Rough figures, taken from calculations and perturbed at random

When Cl on O's site next to interstitial H in monoclinic ZrO2 is calculated with approximate HSE06, the association energy for Cl_O(+1) + H_i(+1) → Cl_O–H_i(+2) is -0.28 eV.
We ran approximate HSE06 on a complex of C at an O site and Ti substituting for Hf in monoclinic HfO2 (remark: some electrons of C_O–Ti_Hf(-3) may be the host's own) and found that its pair binding energy (C_O(-2) + Ti_Hf(-1) → C_O–Ti_Hf(-3)) is -0.62 eV.